Estimated by a model fitted to DFT

surrogate r²SCAN+rVV10 predicts that NdOCl(001) deposited on LiF(100) has a work per unit area to separate the interface into two free surfaces of 0.24 J/m2.

surrogate r²SCAN+rVV10 predicts that NbP(101) deposited on NiAl(110) has a work per unit area to separate the interface into two free surfaces of 2.79 J/m2.